Estimates for ideal, clean interfaces

SrY2O4 (001)/Ca4Sb2O (001) / ML-predicted r²SCAN+rVV10 / work of separation per unit area: 0.88 J/m2